Estimates, from a fitted model

# ML-estimated formation enthalpy [eV/atom]; ML-estimated mean atomic volume [Å³ per atom]
NdAmCl6 is -2.52 25
Au3Th (Pmmn, no. 59) is -0.63 21
Te3Th2 (R-3, no. 148) is -1.43 31
Cu3Pa is -0.10 15.9
MnTe4U is -0.69 29
LaThAs is -1.12 29
Cd2Th is -0.23 25
plutonium diselenide is -1.62 23
Y2.89Th0.11Fe5O12 is -2.60 11.9
PoTh is -1.06 30
Th5Si3 is -0.72 26
plutonium dihydride (Fm-3m, no. 225) is -0.61 12.6
SeSnU is -1.04 25
Na8O6Pu is -2.02 14.2
Y3PaO7 is -3.97 14.1